# Surrogate-model predictions for possibly hypothetical materials

SiVO2 (No. 12); ML-r²SCAN+U+rVV10; energy of formation: -2.08 eV per atom